Surrogate-model predictions

| formula | symmetry | case | method | result |
|---|---|---|---|---|
| wurtzite GaN | P63mc | Re on Ga's site next to Zn on Ga's site | ML-hybrid DFT (HSE06) | binding energy (positive if they attract) (Fermi level at mid-gap) 1.06 eV |
| orthorhombic Si₂N₂O | Cmc2₁ | Mn_Si-Ge_Si pair | ML-predicted hybrid DFT (HSE06) | binding energy (positive if they attract) (Fermi level at the valence band's top) 0.1 eV |
| zinc blende SiGe | - | Sb_Si-Nb_Si pair, an ordered alloy | estimated hybrid DFT (HSE06) | binding energy (positive if they attract) (Nb_Si(0) + Sb_Si(+1) → Nb_Si–Sb_Si(+1)) 0.06 eV |
| zinc blende GaP | F-43m | La_Ga-Be_Ga pair | estimated hybrid DFT (HSE06) | binding energy (positive if they attract) (Fermi level at mid-gap) 0.25 eV |
| B4 ZnO | - | P_Zn-Nb_Zn pair | estimated hybrid DFT (HSE06) | binding energy (positive if they attract) (Nb_Zn(+2) + P_Zn(+1) → Nb_Zn–P_Zn(+3)) -0.54 eV |
| monoclinic HfO₂ | - | Sc_Hf-N_O pair | surrogate hybrid DFT (HSE06) | binding energy (positive if they attract) (N_O(+2) + Sc_Hf(-1) → N_O–Sc_Hf(+1)) 0.81 eV |
| monoclinic hafnium zirconium oxide HfZrO₄ | Pc | Oᵢ-Y_Hf pair, an ordered alloy | ML-estimated hybrid DFT (HSE06) | binding energy (positive if they attract) (Y_Hf(-1) + O_i(+2) → Y_Hf–O_i(+1)) 0.7 eV |
| bixbyite In₂O₃ | Ia-3 | Ti_In-N_O pair | ML-estimated hybrid DFT (HSE06) | binding energy (positive if they attract) (between neutral defects) 1.24 eV |